ML-r2SCAN+rVV10 predicts that the (10$\bar{1}$2) surface of CaTl$_2$ [#194] has a surface energy σ of 0.74 J/m^2.
ML-r2SCAN+D3 gives amorphous germanium-silicon-selenium (30 at.% Ge, 13 at.% Si and 57 at.% Se) (remark: a learned potential made the glass) a predicted electronic gap not counting tail states of 1.76 eV.
ML-HSE06 gives N$_{O}$ in barium tungstate (BaWO$_4$) [#57] (remark: further charges may be stable) a (+/0) defect level above the top of the valence band of 2.01 eV.
ML-r2SCAN predicts that Ti9C11 [P4/mmm] has a modulus of elasticity in shear of 173 GPa.
ML-r2SCAN+U predicts that As$_2$LiNiO$_7$ [#4] has an electron band mass of 5.6 m_e.
ML-r2SCAN predicts that ordered In$_{0.25}$Ga$_{0.75}$Te [#6] has an average linear thermal expansivity at T = 300 K of 11.1 ×10⁻⁶ K⁻¹.
ML-r2SCAN+rVV10 predicts that IPbS [#12] has a modulus of elasticity in shear of 9.0 GPa.
ML-r2SCAN gives AgO$_8$Ta$_3$ [#164] a formation energy of -2.69 eV atom⁻¹.